Rough figures, taken from calculations and perturbed at random.

Approximate DFT-r2SCAN | vacancy-assisted diffusion of substitutional In on Pt sites in Pt | energy of vacancy formation | about 0.9 eV
With exchange and correlation described by approximate DFT-r2SCAN, the energy of vacancy formation for vacancy-assisted diffusion of substitutional Cr on Mo sites in Mo is 2.81 eV.
For vacancy-assisted diffusion of substitutional Ag on Au sites in Au, we find the approximate DFT-r2SCAN energy of vacancy formation to be about 0.75 eV.
If you need the energy of vacancy formation for vacancy-assisted diffusion of substitutional Ti on Cu sites in Cu, approximate DFT-r2SCAN gives 1.20 eV.
Evaluating the energy of vacancy formation for vacancy-assisted diffusion of substitutional Ag on Ni sites in Ni with approximate DFT-r2SCAN gives about 1.70 eV.
For reference, the approximate DFT-r2SCAN energy of vacancy formation for Ru migration by the vacancy mechanism in Ni (Fm-3m, fcc, on Ni's site, paired with a vacancy of Ni) is 1.25 eV.
For Sn migration by the vacancy mechanism in Rh (Fm-3m, fcc, on Rh's site, paired with a vacancy of Rh), the approximate DFT-r2SCAN energy of vacancy formation is 2.14 eV.
The entry for vacancy-assisted diffusion of substitutional Zr on W sites in W records the approximate DFT-r2SCAN energy of vacancy formation as 4.03 eV.
With the approximate DFT-r2SCAN functional, the energy of vacancy formation for vacancy-assisted diffusion of substitutional In on Al sites in Al works out to about 0.6 eV.
